Output of a DFT surrogate for real and hypothetical materials.

At the ML-r2SCAN level, NaRb2VF8 [P2/m, monoclinic] shows a hole mass of 12 m_e. At the ML-r2SCAN level, MgZr7SnB3As2 [P-62m] shows a plasma frequency of 2.9 eV.